Neural-network predictions (not simulated directly)

Crystal, Theory, ρ [g/cc]
amorphous Si9Ge12Sb12Te28S39, an ML model of a learned potential, 3.85
melt-quenched amorphous Te0.54Si0.28As0.18, an ML model of a learned potential, 4.41
amorphous Ge44Si15Se41, an ML model of a learned potential, 4.24
melt-quenched amorphous Se0.62Ga0.3Si0.08, an ML model of a learned potential, 4.18
melt-quenched amorphous silicon titanium oxynitride (Si0.91Ti0.09O1.286N0.476), an ML model of a learned potential, 2.55
amorphous Al68Si28Sr4 oxide, an ML model of a learned potential, 2.78
melt-quenched amorphous aluminum silicon strontium oxynitride (Al0.53Si0.34Sr0.13O0.853N0.501), an ML model of a learned potential, 3.14
melt-quenched amorphous Si0.43Al0.31Mg0.26O1.59, an ML model of a learned potential, 2.58
melt-quenched amorphous GaLaOx (Ga:La = 78:22), an ML model of a learned potential, 4.77
amorphous As54Ta28Ti18 oxide, an ML model of a learned potential, 4.61
"amorphous Ga–Ge–Si–Te (4 at.% Ga, 8 at.% Ge, 10 at.% Si and 78 at.% Te)", an ML model of a learned potential, 5.12
amorphous La62Al21Si17 oxide, an ML model of a learned potential, 5.12